Estimates, from a fitted model

# ML-estimated compressional wave velocity [km/sec]; ML-estimated highest phonon frequency [cm-1]; ML-estimated formation enthalpy per atom [eV/atom]; ML-estimated volume modulus [GPa]; ML-estimated volume per atom [Å³]
KSiPS<sub>4</sub> = 3.6 631 -0.86 16.2 24.9
Eu<sub>2</sub>MnSb<sub>2</sub> = 3.3 179 -0.99 37.4 31.2
orthorhombic Ca<sub>3</sub>MnO<sub>5</sub>Cl<sub>2</sub> [Pnma] = 5.6 803 -2.61 59 16.20
Li2S0.95Se0.05 = 6.8 413 -1.54 40.0 15.73
Ba2GeI2O9 = 3.9 805 -1.71 52 16.97